Predictions of a model fitted to DFT for known or invented materials

ML-GW (G₀W₀@r²SCAN) run on trigonal CaLi₂Se₂ [No. 164] finished: estimated E_gap = 4.8 eV